Surrogate-model predictions

1. Sb(01-15) [R-3m]/NdGa2(0001) [P6/mmm] junction: ML-estimated r2SCAN+rVV10 work of separation W_sep 1.98 J m-2
2. Pm-3m YPt3(100) on I-42d MgGeP2(001): ML-estimated r2SCAN+rVV10 (remark: this method failed a lab check: work of separation) work of separation W_sep 3.68 J m-2